Approximate values from a learned model for known or invented materials (not first-principles results)

* Na14MgZnSn7Se16 (Ibam): ML-r²SCAN and HSE06 electronic permittivity 6.67
* Cs₄AlGa₃Te₈ (P1̄): ML-r²SCAN and r²SCAN+rVV10 electronic permittivity 5.16
* MnAlNbSe₅ (C2): ML-HSE06, on the structure from r²SCAN+U electronic permittivity 9.6
* Ge(N₂H₆)F₆·H₂O (Pnma): ML-DFT-r2SCAN electronic permittivity by r2SCAN 2.05
* MgCdPt₂O₆ (Cmmm): ML-DFT-r2SCAN electronic permittivity 6.98
* Ca4SiN4 (P21/c): ML-DFT-r2SCAN electronic permittivity 5.11
* Ho3NaGeS7 (P63): ML-DFT-HSE06 electronic permittivity 6.12
* Zn2SnSiAs4 (I-4): ML-DFT-HSE06 electronic permittivity 11.0
* Ag₃BiO₃ (R3c): ML-r²SCAN and HSE06 electronic permittivity 5.80
* alpha-PbO2-type CaCl₂: ML-DFT-r2SCAN electronic permittivity 2.71
* Rb₃Li₃Ag₆W₄O₁₂F₁₂ (C2): ML-DFT-r2SCAN electronic permittivity by r2SCAN 3.28
* Ba4P2O (P21/c): ML-DFT-HSE06 electronic permittivity 6.67
* Dy2Mg6In2Te3S9 (R-3c): ML-DFT-HSE06 electronic permittivity 5.54
* Ca2GaNbO6 (R3): ML-DFT-r2SCAN electronic permittivity by r2SCAN 4.31
* Ca2(PO4)At (P21/c): ML-DFT-r2SCAN electronic permittivity 3.31
* Mg2AsPS7 (Cm): ML-DFT-HSE06 electronic permittivity 4.83
* BaTi₂O₅ (C2/m): ML-DFT-HSE06 electronic permittivity 4.60
* PdGa2O5 (C2/m): ML-DFT-HSE06 electronic permittivity 4.65
* Ti₃GeO₈ (P2): ML-HSE06, on the structure from r²SCANh electronic permittivity in HSE06 5.41
* MgBeSnSiN₄ (Pc): ML-DFT-r2SCAN electronic permittivity by r2SCAN 4.89
* Ra₂YWO₆ (R3̄m): ML-r²SCAN+U and HSE06 electronic permittivity 4.79
* ScAsS3 (Pna21): ML-r²SCANh electronic permittivity 7.19
* Ga₂MoH₆ (Fm3̄m): ML-DFT-r2SCAN electronic permittivity by r2SCAN 8.0
* Al₇O₃N₅ (Cmmm): ML-DFT-HSE06 electronic permittivity 3.83
* Cu₃In(BO₃)₂ (R3̄): ML-DFT-r2SCAN electronic permittivity 4.40
* Cs5Hf5BiO14 (Pbcm): ML-DFT-r2SCAN electronic permittivity by r2SCAN 3.62
* BaRa₂CeIn₂O₈ (P4/n): ML-DFT-HSE06 electronic permittivity 4.21
* Ba2CdZnS4 (I-42m): ML-DFT-r2SCAN electronic permittivity by r2SCAN 5.32
* SrO₂ (I4/mmm): ML-DFT-r2SCAN electronic permittivity by r2SCAN 3.08
* LiTlF₄ (I4/mcm): ML-DFT-r2SCAN electronic permittivity by r2SCAN 2.74
* Na₂Tl₂GeTe₄ (Fmm2): ML-DFT-r2SCAN electronic permittivity 9.4
* Li₅Ho₆CuO₁₂ (P2₁/m): ML-DFT-r2SCAN electronic permittivity by r2SCAN 3.84